Estimates, from a fitted model

Columns: ML-estimated Poisson's ratio ν; ML-estimated mean atomic volume [Å³]
N1 Zr3, 0.30, 18.01
TiC0.86Y0.085Pr0.015, 0.20, 11.74
Ba1 Mn1 O5 Sm2 [P4/mbm, No. 127], 0.28, 14.87
Sn0.92Ce0.08O2, 0.30, 12.09
Ti$_3$Si$_{0.4}$Ge$_{0.6}$C$_2$, 0.20, 12.15
Ho1 K1 O2, 0.24, 15.94
Al1 Li2 Si1, 0.21, 16.32
V0.1Mo0.9, 0.31, 15.30
Na0.06Ag0.94Cl, 0.41, 21.8
Ba1 In2 O7 Sm2, 0.29, 14.60
Cd2 Ir1 S4, 0.35, 20.5
VRu$_{0.8004}$Pd$_{0.0696}$, 0.33, 13.61
Co10 Lu1 Re2, 0.30, 12.54